Estimates for ideal, clean interfaces

At the ML-predicted r²SCAN+rVV10 level, AuSn (0001) [P6_3/mmc] grown on V2B3 (111) [Cmcm] shows an interface separation energy of 2.48 J/m2.

At the ML-predicted r²SCAN+rVV10 level, TaB (111) [Cmcm] grown on Ta2Ni (110) [I4/mcm] shows an interface separation energy of 5.48 J/m2.

According to ML-predicted r²SCAN+rVV10, Pd3S (111) [Cmcm] grown on BaSiO3 (001) [P2_12_12_1] (remark: this method failed a lab check: work of separation) has an interface separation energy of 0.89 J/m2.

At the ML-predicted r²SCAN+rVV10 level, Ti6O (0001) [P-31c] grown on TaS2 (0001) [P6_3/mmc] shows an interface separation energy of 3.41 J/m2.

According to ML-predicted r²SCAN+rVV10, Im-3m Nb(110) on Pnma MoGe2(101) has an interface separation energy of 4.03 J/m2.

At the ML-predicted r²SCAN+rVV10 level, CuAu (110) [P4/mmm] grown on Ti (10-11) [P6_3/mmc] shows an interface separation energy of 4.02 J/m2.

According to ML-predicted r²SCAN+rVV10, TaB2 (10-11) [P6/mmm] grown on Fe2B (101) [I4/mcm] has an interface separation energy of 3.39 J/m2.

According to ML-predicted r²SCAN+rVV10, P-3m1 PtTe2(0001) on P6322 Ni3N(0001) has an interface separation energy of 2.05 J/m2.

According to ML-predicted r²SCAN+rVV10, Pm-3m VRh3(100) on P42/ncm AuI(001) (remark: this method failed a lab check: work of separation) has an interface separation energy of 1.38 J/m2.

According to ML-predicted r²SCAN+rVV10, Pm-3m PdCu3(100) on Fd-3m ZnGa2O4(100) (remark: this method failed a lab check: work of separation) has an interface separation energy of 1.89 J/m2.

At the ML-predicted r²SCAN+rVV10 level, Pm-3m Ti3AlN(100) on P4/nmm TaMoN(001) shows an interface separation energy of 2.29 J/m2.

According to ML-predicted r²SCAN+rVV10, Nb2AlC (0001) [P6_3/mmc] grown on BaMoO3 (110) [Pm-3m] has an interface separation energy of 2.77 J/m2.

At the ML-predicted r²SCAN+rVV10 level, NbRh3 (110) [Pm-3m] grown on SnO2 (110) [P4_2/mnm] (remark: this method failed a lab check: work of separation) shows an interface separation energy of 2.1 J/m2.

At the ML-predicted r²SCAN+rVV10 level, HfO2 (100) [P4_2/nmc] grown on ScNbO4 (010) [P2/c] shows an interface separation energy of 1.65 J/m2.

At the ML-predicted r²SCAN+rVV10 level, the interface between Ga (010) and LiAlO2 (100) (remark: this method failed a lab check: a work of adhesion's change between two substrates) shows a work of interfacial separation per unit area of 0.35 J/m2.

According to ML-predicted r²SCAN+rVV10, P42/mnm IrO2(110) on Pa-3 PdSb2(100) has an interface separation energy of 2.07 J/m2.